## Na2ZnPuO4 (P2/m, #10)
ML-DFT-r2SCAN results
average electron effective mass: 8.1 m0

## Nb3Zn4Ag4PO16 (Pmm2), Zn on Ag's site
ML-r2SCAN with HSE06 band edges results
remark: further charges may be stable
E(0/-1) - E_VBM: 2.77 eV

## LaRhAsF (P4/nmm, #129)
ML-DFT-r2SCAN results
estimated bandgap energy: 0.00 eV

## Lu6MoO12 (R-3, #148)
ML-DFT-HSE06 results
ε_inf: 4.31

## MnPb2Te6 (P4_2/mnm, #136)
ML-r2SCAN+U results
plasma frequency ωp: 2.54 eV

## (100) LiCu2TaS4 surface (P-42m, #111)
ML-RPBE results
RPBE-calculated nitrogen adsorption energy ΔE_N*: 1.90 eV

## (30-31) WOs3 surface (P6_3/mmc, #194)
ML-r2SCAN+rVV10 results
work function φ: 4.99 eV

## double perovskite Sr2HoRuO6, at 300 kelvin
ML-DFT-r2SCAN results
isotopically pure κph: 3.3 W/(m·K)